Estimated by a model fitted to DFT

According to surrogate r2SCAN+rVV10, V$_{3}$Si(111)/Na(111) has a work of separation of 1.25 J/m². At the surrogate r2SCAN+rVV10 level, Pnma NiGe(001) on C2/c Ta2O5(110) (remark: this method failed a lab check: work of separation) shows a work of separation of 1.18 J/m². At the surrogate r2SCAN+rVV10 level, Sn(100)/InAs(100) (remark: this method failed a lab check: work of separation) shows a work of separation of 0.86 J/m². According to surrogate r2SCAN+rVV10, Cu(111)/NbB(001) has a work of separation of 3.56 J/m². At the surrogate r2SCAN+rVV10 level, Pr$_{2}$O$_{2}$Te(103)/LuNiSb(110) shows a work of separation of 1.17 J/m². According to surrogate r2SCAN+rVV10, Ti$_{2}$AlC(0001)/Be$_{2}$C(111) (remark: this method failed a lab check: work of separation) has a work of separation of 3.92 J/m². According to surrogate r2SCAN+rVV10, Ir$_{3}$Ge$_{7}$(100)/Mo$_{2}$N(001) has a work of separation of 2.88 J/m². At the surrogate r2SCAN+rVV10 level, TaTe$_{4}$(100)/Ta$_{2}$C(10$\bar{1}$0) shows a work of separation of 2.65 J/m².